At the ML-r2SCAN+rVV10 level, the (133) surface of Cs2AgAsSb4 (#70) shows a surface energy per unit area of 0.25 J/m^2.